Estimates, from a fitted model

For each compound: ML-estimated highest optical phonon frequency [cm⁻¹]; ML-estimated room-temperature thermal conductivity [W m⁻¹ K⁻¹]; ML-estimated coefficient of linear thermal expansion [10⁻⁶/K]; ML-estimated modulus of rigidity [GPa]; ML-estimated volume per atom [Å³]
NiSb2S6: 410 2.72 15.2 23 21
ScAlS6Ga2: 480 1.66 9.6 25 22
Li6MnI8 (Fm-3m): 208 0.75 45.0 11 29
SmCBr: 1337 12.2 18.3 18 23
AsCoO4: 928 7.2 9.9 42 11.7
PrCuSbO (P4/nmm): 370 10.2 14.6 34 19.1
BaAs2O6: 797 4.90 9.0 47 13.8
Cs3B0.1Ga0.9As2: 438 0.61 29.7 6.5 40
Mg2As1.8P0.2S7: 514 1.88 13.4 15 23
Al3Ru8: 331 17.3 9.2 90 13.7
Sr3Bi2Te6: 141 0.75 17.2 20 35
Ge2TeO: 568 1.76 15.3 15 23
Rb3TeH: 630 0.91 33.3 9 36
As8Pb7S19: 370 0.78 17.5 16 24
BaMg2In2N4: 644 3.86 9.9 60 15.0
Ba2FeMo0.75Cr0.25O6: 781 2.86 10.4 73 13.1
Sr2LiReN4: 995 3.65 14.1 40 15.1
Nb2W2O9 (Fdd2): 833 3.97 4.3 90 11.6
Zn0.98Fe0.02Se: 219 9.9 7.6 28 23
KGa2Au: 220 15.1 26.7 18 24
Zn2Si: 263 8.5 13.6 51 17.4
KRb2GaF6: 531 1.58 25.8 19 17.1
NaCoSb: 260 6.4 25.9 20 22
F2 (P6_3/mmc): 1116 2.47 43.2 3.5 15.1
Nb2Ni5As2O13: 856 2.57 9.8 63 11.1
Ca1.88Ni0.12NbCl6: 339 1.36 21.3 13 25
Er0.9Ho0.1PO4: 1065 6.2 6.0 66 11.9
Ba2Mg2Sb2O: 347 1.32 16.1 30 27
SnW3: 230 31.5 6.4 120 16.5
Sr2CoMoS6: 438 1.12 15.7 26 21
Ru2Y2Ge3: 277 4.13 11.5 56 18.4
Na4CdAs2: 265 1.63 26.6 13 28